Estimated by a model fitted to DFT

{"compound": "hexagonal Y5Ge3 (10-10)/hexagonal MoS2 (0001) interface", "method": "surrogate r2SCAN+rVV10", "remark": "this method failed a lab check: work of separation", "interfacial work of separation [J/m^2]": 1.57}
{"compound": "Pbcn Mo2C(101) on P63/mmc K3Bi(0001)", "method": "surrogate r2SCAN+rVV10", "remark": "this method failed a lab check: work of separation", "interfacial work of separation [J/m^2]": 1.11}
{"compound": "I4/mmm TiGa3(101) on Fm-3m Au(100)", "method": "surrogate r2SCAN+rVV10", "interfacial work of separation [J/m^2]": 2.71}
{"compound": "cubic LaPd3 (100)/cubic CdF2 (110) interface", "method": "surrogate r2SCAN+rVV10", "remark": "this method failed a lab check: work of separation", "interfacial work of separation [J/m^2]": 2}
{"compound": "C2/m NbSb2(20-1) on I41md NbP(001)", "method": "surrogate r2SCAN+rVV10", "interfacial work of separation [J/m^2]": 2.96}
{"compound": "Sr (001)/Nb-terminated NbB2 (0001) stack", "method": "surrogate r2SCAN+rVV10", "remark": "this method has passed no lab check, and failed one on pairs that react", "interfacial work of separation [J/m^2]": 1.72}
{"compound": "Cu (001)/HfC (110) stack", "method": "surrogate r2SCAN+rVV10", "remark": "this method has passed no lab check, and failed one on pairs that react", "interfacial work of separation [J/m^2]": 3.58}
{"compound": "hexagonal NiSb (0001)/hexagonal AlB2 (0001) interface", "method": "surrogate r2SCAN+rVV10", "interfacial work of separation [J/m^2]": 3.53}